Surrogate-model predictions

| Compound | System | Theory | Remark | Location of ε(-3/-5) above the valence band edge [eV] |
|---|---|---|---|---|
| polar orthorhombic HfO2 | C on O's site next to Li on Hf's site | ML-estimated HSE06 | shallow levels aren't counted | 4.09 |